At the ML model of a dielectric-dependent hybrid with spin–orbit coupling level, SrTiO3/CaHfO3 on Sr0.5Pb0.5Hf0.75Ge0.25O3(001) (remark: this method failed a lab check) shows a valence band offset ΔE_v (positive if lower in the second layer) of 0.8 eV.
According to an ML model of a dielectric-dependent hybrid with spin–orbit coupling, the PbZrO3/AgNbO3 heterojunction, coherently strained to (001)-oriented SrTiO3 (remark: this method failed a lab check) has a valence band offset ΔE_v (positive if lower in the second layer) of 0.1 eV.